# Values estimated by a neural network for materials that may not exist (not simulated directly)

We ran ML-r²SCAN+U on cubic O4 Ti1 V2 (No. 227) and found that its estimated direct-gap volume deformation potential a_V is 1.65 eV.

We ran ML-r²SCAN on tetragonal Nb1 Ni2 Pt1 (No. 123) and found that its ε″ (interband, 2 eV) is 38.6.

We ran ML-r²SCAN+rVV10 shifted to the HSE06 gap on monoclinic Au2 Mg1 S4 Sn1 (No. 3) and found that its 589 nm refractive index is 2.78.

When triclinic Cl4 Co2 H40 Pd1 Sb32 (No. 2) is calculated with ML-r²SCAN+rVV10 shifted to the HSE06 gap, the birefringence (λ = 589 nm) is 0.47.